{"formula": "Cd1 O10 Si2 Sn1 Sr3", "sg": "P2₁", "case": "(Si_Sn + Sn_Si) defect complex, charge: 0", "xc": "ML-DFT (r2SCAN)", "energy cost of swapping two nearby atoms [eV]": 2.13}